Task: estimate the ML-r²SCAN+rVV10 result for a-SiAlBaBON (20.9 at.% Si, 10.2 at.% Al, 4.3 at.% Ba, 3.9 at.% B, 47.3 at.% O and 13.3 at.% N) (remark: a learned potential made the glass).
Answer: formation energy per atom (E<sub>form</sub>) -2.59 eV per atom